# Machine-learning estimates for known or invented materials (not first-principles results)

MgSe2 [Pa-3], F(Se)
functional: ML-r2SCAN with HSE06 band edges
remark: further charges may be stable
trap level E_t − E_v (1+/0): 0.3 eV

ordered Ba0.5Sr0.5Mg2 [F-43m]
functional: ML-r2SCAN
modulus of elasticity in shear: 15 GPa

CaPuF6 [R-3m]
functional: ML-r2SCAN+U
predicted electronic band gap: 2.3 eV

Pt3Sn deposited on c-BN (001)
functional: ML-r2SCAN
areal energy density of the interface: 4.4 J m⁻²

GdAl31Ga11Mo6 [Cmcm]
functional: ML-r2SCAN
predicted electronic band gap: 0.0 eV

NaLa12Zr2VO24 [P1]
functional: ML-r2SCAN
modulus of elasticity in shear: 45 GPa

V2Mn2Ga [I4mm], (116) surface
functional: ML-r2SCAN
work function φ: 4.1 eV

Zr5MnFe4 [P4/mmm]
functional: ML-r2SCAN
plasma frequency: 3.4 eV

LaZn5 deposited on AlGaAs2 (001)
functional: ML-r2SCAN
areal energy density of the interface: 0.0 J m⁻²

Sn0.41Ge0.39S0.2 glass
functional: ML-r2SCAN+rVV10
remark: a learned potential made the glass
mass density (ρ): 5.3 g/cc

CsU3Si16N20 [Pmmn]
functional: ML-r2SCAN
predicted electronic band gap: 0.1 eV

cubic SrN2O6 (100)/orthorhombic Au2O3 (010) heterointerface, lattice match 3
functional: ML-r2SCAN+rVV10 with HSE06 band edges
valence-band edge of SrN2O6 above that of Au2O3: -1.8 eV

Ca2In deposited on CdTe (110)
functional: ML-r2SCAN
areal energy density of the interface: -1.8 J m⁻²

Al2Co2C3(31-1) slab [C2/m]
functional: ML-r2SCAN
work function φ: 4.5 eV

Cr2Nb3Si [Fd-3m], neutral v(Si), under silicon-rich conditions
functional: ML-r2SCAN
formation energy: 4.1 eV

NdNiGa [Pnma]
functional: ML-r2SCAN
bulk modulus B: 87 GPa